At the ML-r2SCAN+rVV10 with HSE06 band edges level, Al on S's site in AsS (space group Pbcn) (in the growth that favours it most) (remark: further charges may be stable) shows a formation energy with Fermi level in mid gap of 2.56 eV.
At the ML-r2SCAN+rVV10 with HSE06 band edges level, N on S's site in CsAuGeS4 (space group P42/mnm) (in the growth that favours it most) (remark: further charges may be stable) shows a formation energy with Fermi level in mid gap of 3.51 eV.